Estimated by a model fitted to DFT

ML-predicted hybrid DFT (HSE06) gives the Nb_Al-v_O associate in corundum (Al2O3) a complex binding energy (positive if bound) for (Nb_Al–v_O)^{••} from Nb_Al^{•} + v_O^{•} of 0.94 eV.

ML-estimated hybrid DFT (HSE06) predicts that the C_O-Sr_Zn associate in wurtzite ZnO has a complex binding energy (positive if bound) for Fermi energy at mid-gap of -0.07 eV.

ML-estimated hybrid DFT (HSE06) predicts that phosphorus at the silicon position paired with vanadium at the carbon position in 4H-SiC has a complex binding energy (positive if bound) for (P_Si–vanadium_C)^{×} from P_Si^{•} + vanadium_C′ of 1.48 eV.

surrogate hybrid DFT (HSE06) predicts that the Al_Hf-Sr_Hf associate in monoclinic HfO2 in P2_1/c has a complex binding energy (positive if bound) for Fermi level at the host's own trapped hole's level of 0.6 eV.

ML-estimated hybrid DFT (HSE06) gives Mg on Al's site next to Te on N's site in wurtzite AlN in P63mc a complex binding energy (positive if bound) for Fermi energy at the conduction band edge of 0.55 eV.